Surrogate-model predictions

[surrogate HSE06] alpha-SnO in P4/nmm, N on O's site next to N on O's site: association energy (energy cost of separating the pair) for Fermi energy at the conduction band edge = -0.19 eV
[ML-predicted HSE06] α-Al2O3 in R-3c, interstitial N next to interstitial Na (remark: shallow levels aren't counted): (0/+) level relative to the valence band maximum = 3.06 eV
[surrogate r2SCAN] ZnSe in F-43m, Nb migration by the vacancy mechanism, zinc-blende, on Zn's site, paired with a vacancy of Zn, charge -1: migration barrier = 1.66 eV
[ML-estimated r2SCAN] CaF₂ (calcium fluoride) in No. 225, diffusion of Ca-site Ta via Ca vacancies, fluorite-type, charge state -2: migration barrier = 2.52 eV
[estimated HSE06] bixbyite In2O3 in Ia-3, As on O's site next to Br on O's site: association energy (energy cost of separating the pair) for (As_O-Br_O)•• from As_O• + Br_O• = 0.25 eV
[surrogate HSE06] rutile TiO2 in P42/mnm, Ge on Ti's site next to Zn on Ti's site: association energy (energy cost of separating the pair) for (Ge_Ti-Zn_Ti)′′ from Ge_Ti× + Zn_Ti′′ = -0.01 eV
[ML-estimated HSE06] wurtzite AlN in P63mc, Ga on Al's site next to Sn on Al's site: association energy (energy cost of separating the pair) for (Ga_Al-Sn_Al)′ from Ga_Al× + Sn_Al′ = 0.06 eV
[ML-predicted r2SCAN] CoSi₂ (cobalt disilicide) in No. 225, diffusion of Si-site K via Si vacancies, fluorite-type: migration barrier = 2.36 eV
[surrogate HSE06] baddeleyite (zirconia), Mg substituting for Zr adjacent to Sn substituting for Zr: association energy (energy cost of separating the pair) for (Mg_Zr-Sn_Zr)• from Mg_Zr• + Sn_Zr× = 0.33 eV
[ML-HSE06] 2H-tungsten diselenide in No. 194, Te substituting for Se adjacent to a H interstitial defect: association energy (energy cost of separating the pair) for (Te_Se-Hᵢ)× from Te_Se× + Hᵢ× = -0.15 eV
[ML-predicted HSE06] cubic scandium oxide in No. 206, Mg substituting for Sc adjacent to Ni substituting for Sc: association energy (energy cost of separating the pair) for Fermi energy at the conduction band edge = -0.48 eV
[ML-HSE06] hexagonal lanthanum oxide, La vacancy adjacent to a vanadium interstitial defect: association energy (energy cost of separating the pair) for (V_La-vanadiumᵢ)′′′′ from V_La′′′ + vanadiumᵢ′ = 0.39 eV
[ML-HSE06] zinc-blende aluminum arsenide in No. 216, Cu substituting for Al adjacent to Fe substituting for Al: association energy (energy cost of separating the pair) for Fermi energy at mid-gap = 0.09 eV
[ML-estimated HSE06] ferroelectric orthorhombic hafnium oxide, Nb substituting for Hf adjacent to Sr substituting for Hf: association energy (energy cost of separating the pair) for (Nb_Hf-Sr_Hf)′′ from Nb_Hf× + Sr_Hf′′ = 0.21 eV
[estimated r2SCAN] GaAs (gallium arsenide) in No. 216, migration of the Fe interstitial, zinc-blende, charge state +2: migration barrier = 0.66 eV
[ML-HSE06] ordered Hf₀.₅Zr₀.₅O₂ in No. 7, Ag substituting for Zr adjacent to Sb substituting for Hf, long-range-ordered alloy: association energy (energy cost of separating the pair) for (Ag_Zr-Sb_Hf)•• from Ag_Zr• + Sb_Hf• = 0.1 eV
[ML-estimated HSE06] wurtzite gallium nitride, C substituting for N adjacent to Mo substituting for Ga: association energy (energy cost of separating the pair) for (C_N-Mo_Ga)•• from C_N′ + Mo_Ga••• = 2.27 eV
[ML-estimated HSE06] zinc-blende SiGe in F-43m, vacancy of Ge next to interstitial Ni, an ordered alloy: association energy (energy cost of separating the pair) for neutral defects = 1.54 eV
[ML-HSE06] Ge (germanium) in No. 227, migration of the K interstitial, diamond-cubic, charge state +1: migration barrier = 1.38 eV
[estimated r2SCAN] Al in Fm-3m, Ga migration by the vacancy mechanism, fcc, on Al's site, paired with a vacancy of Al: migration barrier = 0.87 eV
[ML-estimated HSE06] β-gallium oxide in No. 12, Ga vacancy adjacent to a vanadium interstitial defect (remark: shallow levels aren't counted): (2+/3+) level's depth below the conduction band minimum = 3.75 eV
[ML-estimated HSE06] 4H-silicon carbide in No. 186, vanadium substituting for Si adjacent to a Cl interstitial defect: association energy (energy cost of separating the pair) for (vanadium_Si-Clᵢ)× from vanadium_Si′ + Clᵢ• = 1.6 eV
[ML-HSE06] InGaZnO₄ (IGZO) in No. 10, Ba substituting for Zn adjacent to W substituting for Zn, long-range-ordered alloy: association energy (energy cost of separating the pair) for Fermi energy at mid-gap = 0.06 eV
[surrogate HSE06] wurtzite zinc oxide in No. 186, Ga substituting for Zn adjacent to P substituting for O: association energy (energy cost of separating the pair) for (Ga_Zn-P_O)•• from Ga_Zn• + P_O• = -0.54 eV
[estimated HSE06] diamond cubic silicon, substitutional Ag adjacent to a N interstitial defect: association energy (energy cost of separating the pair) for (Ag_Si-Nᵢ)• from Ag_Si× + Nᵢ• = 1.16 eV
[ML-HSE06] zircon-type hafnium silicate, Ge substituting for Hf adjacent to Y substituting for Hf (remark: shallow levels aren't counted): (−/0) level relative to the valence band maximum = 0.7 eV
[ML-predicted HSE06] rutile tin dioxide in No. 136, Cu substituting for Sn adjacent to F substituting for O: association energy (energy cost of separating the pair) for neutral defects = 3.08 eV
[ML-estimated r2SCAN] BeO (beryllium oxide) in No. 186, migration of the Mo interstitial, wurtzite, charge state +4: migration barrier = 2.4 eV
[estimated r2SCAN] ZrSiO4 in I41/amd, Sn migration by the interstitial mechanism, zircon-type, charge +2: migration barrier = 0.77 eV
[ML-HSE06] sinoite (disilicon dinitride oxide), Na substituting for Si adjacent to P substituting for Si: association energy (energy cost of separating the pair) for (Na_Si-P_Si)× from Na_Si′ + P_Si• = 1.61 eV
[surrogate HSE06] C-type yttrium oxide, Al substituting for Y adjacent to Ga substituting for O: association energy (energy cost of separating the pair) for (Al_Y-Ga_O)× from Al_Y× + Ga_O× = 1.56 eV
[surrogate r2SCAN] Cu₂O (cuprous oxide) in No. 224, migration of the N interstitial, cuprite, charge state -1: migration barrier = 1.02 eV